1. Pt(111)/Ti-ended CaTiO3(010) interface: ML-r2SCAN+rVV10 with HSE06 band edges electron barrier 1.11 eV
2. Ru(0001)/CdF2(110) interface: ML-r2SCAN+rVV10 with HSE06 band edges electron barrier 0.73 eV
3. Tl(0001)/CuAlO2(01−12) interface: ML-r2SCAN+rVV10 with HSE06 band edges electron barrier 1.22 eV
4. Na(110)/GaPO4(01−12) interface: ML-r2SCAN+rVV10 with HSE06 band edges electron barrier 1.69 eV
5. Pd(111)/SrO(001) interface: ML-r2SCAN+rVV10 with HSE06 band edges electron barrier 2.85 eV
6. Be(0001)/ThO2(111) interface: ML-r2SCAN+rVV10 with HSE06 band edges electron barrier 2.68 eV
7. Rh(001)/BaWO4(101) interface: ML-r2SCAN+rVV10 with HSE06 band edges electron barrier 2.55 eV
8. W(110)/ZnGa2O4(001) interface: ML-r2SCAN+rVV10 with HSE06 band edges electron barrier 0.63 eV
9. Ag(111)/YTaO4(010) interface: ML-r2SCAN+rVV10 with HSE06 band edges electron barrier 1.19 eV
10. Ir(001)/SnO(001) interface: ML-r2SCAN+rVV10 with HSE06 band edges electron barrier 0.08 eV
11. Ta(110)/MgO(001) interface: ML-r2SCAN+rVV10 with HSE06 band edges electron barrier 2.67 eV
12. Au(001) on LaPO4(001) (monazite structure): ML-r2SCAN+rVV10 with HSE06 band edges electron barrier 3.89 eV
13. Rh(111)/LiYF4(101) interface: ML-r2SCAN+rVV10 with HSE06 band edges electron barrier 4.65 eV
14. W(110)/diamond-type C(111) interface: ML-r2SCAN+rVV10 with HSE06 band edges electron barrier 4.05 eV
15. Pt3Sn(111)/ZrO2-ended BaZrO3(001) interface: ML-r2SCAN+rVV10 with HSE06 band edges electron barrier 2.29 eV
16. Ni(111)/Li2O(111) interface: ML-r2SCAN+rVV10 with HSE06 band edges electron barrier 5.03 eV
17. Na(110) on MgGa2O4(001) (spinel structure): ML-r2SCAN+rVV10 with HSE06 band edges electron barrier 0.37 eV
18. Y(0001) on BaF2(110) (fluorite structure): ML-r2SCAN+rVV10 with HSE06 band edges electron barrier 1.66 eV
19. Ni(111)/MgWO4(−111) interface: ML-r2SCAN+rVV10 with HSE06 band edges electron barrier 0.97 eV
20. Sb(0001)/Si-ended La2SiO5(010) interface: ML-r2SCAN+rVV10 with HSE06 band edges electron barrier 2.84 eV
21. Ir(001)/HfGeO4(001) interface: ML-r2SCAN+rVV10 with HSE06 band edges electron barrier 2.46 eV
22. Re(0001) on SiC(110) (zinc blende structure): ML-r2SCAN+rVV10 with HSE06 band edges electron barrier 0.61 eV
23. Ga(010)/Li3PO4(010) interface: ML-r2SCAN+rVV10 with HSE06 band edges electron barrier 4.71 eV
24. Al3Sc(111)/CaWO4(001) interface: ML-r2SCAN+rVV10 with HSE06 band edges electron barrier 0.89 eV
25. CuAu(101)/K-ended KMgF3(001) interface: ML-r2SCAN+rVV10 with HSE06 band edges electron barrier 5.84 eV
26. CuPd(110)/diamond-type C(001) interface: ML-r2SCAN+rVV10 with HSE06 band edges electron barrier 4.47 eV
27. Ga(010)/WO3(001) interface: ML-r2SCAN+rVV10 with HSE06 band edges electron barrier 0.07 eV
28. Sc(0001)/Al-ended LiAlO2(101) interface: ML-r2SCAN+rVV10 with HSE06 band edges electron barrier 2.03 eV
29. Ru(0001)/4H-type SiC(10−10) interface: ML-r2SCAN+rVV10 with HSE06 band edges electron barrier 1.75 eV
30. RuAl(110)/ZrSiO4(100) interface: ML-r2SCAN+rVV10 with HSE06 band edges electron barrier 2.07 eV
31. Mo(110)/zinc blende-type BN(110) interface: ML-r2SCAN+rVV10 with HSE06 band edges electron barrier 3.23 eV
32. Ir(111) on In2O3(0001) (corundum structure): ML-r2SCAN+rVV10 with HSE06 band edges electron barrier 0.42 eV